Estimates, from a fitted model

ML-estimated C_11 [GPa]
VCrO2 = 279
Y-Sc-Al compound Y$_3$ScAl$_{12}$ = 145
zinc magnesium fluoride Zn$_{0.96}$Mg$_{0.04}$F$_2$ = 126
Si$_2$Mo$_{0.02}$W$_{0.98}$ = 426
La-Co compound LaCo = 81
copper zinc fluoride Cu$_{0.1}$Zn$_{0.9}$F$_2$ = 132
PrBi$_{0.891}$Sb$_{0.099}$O$_{0.006}$ = 127
Mn$_{2.43}$Fe$_{0.47}$Ca$_{0.12}$Al$_{1.98}$Si$_{2.55}$Ge$_{0.45}$O$_{12}$ = 298
rubidium lithium gadolinium chloride Rb$_2$LiGdCl$_6$ = 40.4
Dy2CrSbSe7 = 90
Zn$_{0.666}$Mn$_{0.074}$Fe$_{0.18}$Mg$_{0.08}$Al$_2$O$_4$ = 290
Mg0.16Sb2.84O4 = 49.6
Er0.97Pr0.03 = 82
strontium antimonide SrSb$_3$ = 64
Si$_3$Hf = 231
ZnPbS$_2$O$_8$ = 110